Estimates for ideal, clean interfaces

Compound  Method  Remark  Result
Pnma ThSe2(101)/R-3m RbLuSe2(10-14) interface  estimated r2SCAN+rVV10  -  work of separation (WoS) 0.5 J/m²
P63mc MoN(11-20)/P63/mmc MoS2(0001) interface  estimated r2SCAN+rVV10  this method failed a lab check: work of separation  work of separation (WoS) 1.4 J/m²
Co(0001) on a Sr-terminated SrZrO3(101) (orthorhombic perovskite structure) substrate  estimated r2SCAN+rVV10  this method failed a lab check: a work of adhesion's change between two substrates  interfacial cleavage energy 1.4 J/m²
Fm-3m Li2Te(111)/Fm-3m NaBr(110) interface  estimated r2SCAN+rVV10  -  work of separation (WoS) 0.3 J/m²
Fm-3m La(110)/Im-3m Mo(110) interface  estimated r2SCAN+rVV10  -  work of separation (WoS) 3 J/m²
P-421m AgYTe2(001)/I4/mmm OsAl2(001) interface  estimated r2SCAN+rVV10  -  work of separation (WoS) 0.9 J/m²
Fm-3m TbAs(100)/Pm-3m YPd3(111) interface  estimated r2SCAN+rVV10  -  work of separation (WoS) 2.1 J/m²
P4/mmm FePt(001)/P4/nmm ZrS(001) interface  estimated r2SCAN+rVV10  -  work of separation (WoS) 2.3 J/m²
Pm-3m BaMoO3(100) on R-3m RbLuO2(0001)  estimated r2SCAN+rVV10  this method failed a lab check: work of separation  work of separation (WoS) 0.4 J/m²
Fm-3m Al(111)/Fm-3m Ar(110) interface  estimated r2SCAN+rVV10  this method failed a lab check: work of separation  work of separation (WoS) 0.1 J/m²
Fd-3m MgCu2(111)/R-3m B13C2(0001) interface  estimated r2SCAN+rVV10  -  work of separation (WoS) 3.3 J/m²
Pm-3m HoTl(111)/Pmc21 AlGaN2(110) [wurtzite (10-10)] interface  estimated r2SCAN+rVV10  this method failed a lab check: work of separation  work of separation (WoS) 2.2 J/m²
I4/mcm Zr2Si(001)/P42/mnm V8N(100) interface  estimated r2SCAN+rVV10  -  work of separation (WoS) 4.3 J/m²
Pnma TiB(001) on P6/mmm TiB2(10-12)  estimated r2SCAN+rVV10  -  work of separation (WoS) 6.7 J/m²
P63/mmc Ta4AlC3(0001)/Fd-3m ZrMo2(110) interface  estimated r2SCAN+rVV10  -  work of separation (WoS) 4.5 J/m²
Im-3m Fe(100)/P21/m HfSe3(001) interface  estimated r2SCAN+rVV10  this method failed a lab check: work of separation  work of separation (WoS) 1.6 J/m²
Pm-3m Ni3Si(110) on Ia-3 In2O3(110)  estimated r2SCAN+rVV10  this method failed a lab check: work of separation  work of separation (WoS) 3 J/m²
Fm-3m Co(111)/P42/mnm MoO2(100) interface  estimated r2SCAN+rVV10  -  work of separation (WoS) 1.9 J/m²
P-3m1 PtTe2(0001)/P21/m MoTe2(001) interface  estimated r2SCAN+rVV10  -  work of separation (WoS) 0.3 J/m²
P4/mbm YB4(001) on P-3m1 Hf2N2S(01-11)  estimated r2SCAN+rVV10  this method failed a lab check: work of separation  work of separation (WoS) 1.7 J/m²
Im-3m Nb(100)/P42/mnm MgF2(101) interface  estimated r2SCAN+rVV10  this method failed a lab check: work of separation  work of separation (WoS) 0.8 J/m²
P6/mmm ThIr5(10-10)/I-42m V3S(110) interface  estimated r2SCAN+rVV10  -  work of separation (WoS) 4.3 J/m²
Pm-3n Nb3Sn(100)/Pm-3m YbIn(100) interface  estimated r2SCAN+rVV10  -  work of separation (WoS) 3 J/m²
Pm-3m NdZn(110)/P4/mmm CoPt(001) interface  estimated r2SCAN+rVV10  -  work of separation (WoS) 3.8 J/m²
P63mc KSnAs(10-10) on P4mm BaTiO3(100)  estimated r2SCAN+rVV10  -  work of separation (WoS) 0.9 J/m²
P4/mmm NbRu(101) on P41212 Ti5Si4(001)  estimated r2SCAN+rVV10  -  work of separation (WoS) 4.3 J/m²
Pbcn W2C(010)/P-3m1 Zr5Te6(10-11) interface  estimated r2SCAN+rVV10  -  work of separation (WoS) 2.6 J/m²
Fd-3m ZrW2(111) on I4/mmm Pt2Si(101)  estimated r2SCAN+rVV10  -  work of separation (WoS) 4.2 J/m²
P63/mmc TaS2(0001)/Pm-3m LaPd3(111) interface  estimated r2SCAN+rVV10  -  work of separation (WoS) 1.9 J/m²
P21/c Pd7Se2(001)/Pm-3m ZrIr3(100) interface  estimated r2SCAN+rVV10  -  work of separation (WoS) 4.1 J/m²
Fm-3m Ir(100) on C2/m Hf2Te(001)  estimated r2SCAN+rVV10  -  work of separation (WoS) 3.1 J/m²
Fm-3m Co2MnGe(100)/P63/mmc Co(0001) interface  estimated r2SCAN+rVV10  -  work of separation (WoS) 4.7 J/m²